Ca$_2$Be$_4$AlSb$_5$: ML-estimated lattice thermal conductivity = 5.5 W/mK
As$_{0.23}$P$_{0.77}$: ML-estimated lattice thermal conductivity = 14.6 W/mK
Ba$_5$Al$_2$Sb$_6$: ML-estimated lattice thermal conductivity = 1.23 W/mK
cubic NbAlCo (space group No. 216): ML-estimated lattice thermal conductivity = 13.9 W/mK